Machine-learning estimates, not calculations

crystal	symmetry	case	theory	remark	result
diamond cubic Si	Fd-3m	Ge on Si's site next to a vacancy of Si	ML-HSE06	-	binding energy (positive if they attract) (Ge_Si(0) + v_Si(-1) → Ge_Si–v_Si(-1)) 0.44 eV
monoclinic ZrO2 (zirconium oxide)	P2_1/c, no. 14	Sb_{i} diffusion, monoclinic, 1+ charge state	estimated r2SCAN	-	migration barrier 2.21 eV
Si2N2O	Cmc21	N on O's site next to S on O's site	ML-estimated HSE06	shallow levels aren't counted	transition level below conduction band (0/-1) 4.35 eV
tetragonal GeO2 (germanium oxide)	P4_2/mnm, no. 136	S_{i} diffusion, rutile, neutral charge state	ML-predicted r2SCAN	-	migration barrier 0.8 eV
alpha-quartz silicon dioxide	-	H-Li pair (H_{i}–Li_{Si})	ML-predicted HSE06	shallow levels aren't counted	transition level above valence band (+2/+1) 0.24 eV
diamond-cubic germanium	-	Bi–vacancy pair (V_{Ge}–Bi_{Ge})	estimated HSE06	-	binding energy (positive if they attract) (between neutral defects) 1.91 eV
4H-silicon carbide	P6_3mc, no. 186	Li-Ru pair (Li_{i}–Ru_{C})	ML-HSE06	-	binding energy (positive if they attract) (Fermi level at the conduction band's bottom) 1.39 eV
hexagonal lanthanum(III) oxide	-	Na-C pair (Na_{La}–C_{La})	ML-predicted HSE06	shallow levels aren't counted	transition level above valence band (-5/-7) 4.67 eV
monoclinic hafnium dioxide	-	W-Ti pair (W_{Hf}–Ti_{Hf})	ML-estimated HSE06	-	binding energy (positive if they attract) (Ti_Hf(-1) + W_Hf(0) → Ti_Hf–W_Hf(-1)) 0.04 eV
beta-silicon nitride	P6_3/m, no. 176	Ta-Ge pair (Ta_{Si}–Ge_{Si})	ML-predicted HSE06	-	binding energy (positive if they attract) (Ge_Si(0) + Ta_Si(0) → Ge_Si–Ta_Si(0)) 0.07 eV
corundum (aluminium oxide)	-	N-Be pair (N_{O}–Be_{Al})	ML-predicted HSE06	-	binding energy (positive if they attract) (Fermi level at the valence band's top) 2.01 eV
alpha-gallium(III) nitride	-	Cu-Mo pair (Cu_{i}–Mo_{Ga})	ML-predicted HSE06	shallow levels aren't counted	transition level above valence band (+2/+1) 1.96 eV
tetragonal TiO2 (titania)	I4_1/amd, no. 141	migration of the I_{O}–V_{O} pair, anatase, 3+ charge state	ML-predicted HSE06	-	migration barrier 2.26 eV
rutile SnO2	P42/mnm	Si on Sn's site next to interstitial N	ML-HSE06	shallow levels aren't counted	transition level above valence band (+1/0) 2.18 eV
bixbyite In2O3	Ia-3	Be on In's site next to Ni on In's site	surrogate HSE06	-	binding energy (positive if they attract) (Be_In(+1) + Ni_In(0) → Be_In–Ni_In(+1)) 0.82 eV
wurtzite aluminum nitride	P6_3mc, no. 186	Mn-C pair (Mn_{i}–C_{Al})	ML-predicted HSE06	shallow levels aren't counted	transition level below conduction band (-2/-3) 0.24 eV
HfSiO4	I41/amd	Al on Si's site next to Cl on O's site	ML-predicted HSE06	-	binding energy (positive if they attract) (between neutral defects) 6.66 eV
zincite (zinc(II) oxide)	-	Ni-Cr pair (Ni_{i}–Cr_{i})	ML-HSE06	shallow levels aren't counted	transition level above valence band (+3/+2) 0.74 eV
monoclinic Ga2O3 (gallia)	C2/m, no. 12	migration of the Mo_{Ga}–V_{Ga} pair, β-phase, 2- charge state	ML-predicted r2SCAN	-	migration barrier 2.56 eV
cubic Sc2O3 (scandium(III) oxide)	Ia-3, no. 206	W_{i} diffusion, bixbyite, 2+ charge state	surrogate HSE06	-	migration barrier 2.4 eV
zinc-blende indium(III) phosphide	-	F-Be pair (F_{P}–Be_{In})	ML-predicted HSE06	-	binding energy (positive if they attract) (Be_In(-1) + F_P(+2) → Be_In–F_P(+1)) 1.13 eV
monoclinic ordered Hf0.5Zr0.5O2	Pc, no. 7	vacancy-Mg pair (V_{Zr}–Mg_{Hf}), compositionally ordered alloy	ML-predicted HSE06	shallow levels aren't counted	transition level above valence band (-3/-4) 2.1 eV
cubic GaAs (gallium(III) arsenide)	F-43m, no. 216	Ag_{i} diffusion, zinc-blende, 2+ charge state	surrogate r2SCAN	-	migration barrier 0.49 eV
hexagonal TaN (tantalum mononitride)	P-6m2, no. 187	migration of the Be_{Ta}–V_{Ta} pair, WC-type	ML-r2SCAN	-	migration barrier 3.16 eV